## Ca$_{3}$Pd$_{2}$Zr$_{2}$ in Cmmm
ML-r2SCAN results
free-carrier plasma energy without interband screening: 3.02 eV